Machine-learning estimates for materials that may not exist

| Compound | Symmetry | Theory | Remark | Result |
|---|---|---|---|---|
| Ga₀.₀₉As₀.₃₃Te₀.₅₈ glass | - | ML-HSE06 | a learned potential made the glass | predicted electronic gap not counting tail states 1.4 eV |
| amorphous Sb49In40Hf11 oxide | - | ML-r2SCAN with HSE06's shift | a learned potential made the glass; this method failed a lab check | predicted Tauc band gap 2.8 eV |
| La3Gd3AsN4 | Pmma | ML-r2SCAN | - | shear modulus of elasticity 60 GPa |
| Fe10Ge2As3 | C2/c | ML-PBEsol | - | ρ(300 K) 85 uOhm cm |